Ge1 Mo1 S4 [P-3m1], S_{i} defect, in the growth environment that most promotes this defect by ML-r2SCAN+rVV10 with HSE06 band edges (remark: further charges may be stable) -> formation energy with Fermi level in mid gap 1.98 eV
As1 Mn1 O8 Y2 [I-4m2] by ML-r2SCAN+U (remark: without LO-TO splitting) -> highest zone-center phonon frequency 890 cm-1
Zr in Au at 550 K by ML-r²SCAN -> free energy of segregation to grain boundaries -0.21 eV
Al2 Fe2 Ir18 Si12 U3 [Pm] by ML-r²SCAN -> shear modulus 102 GPa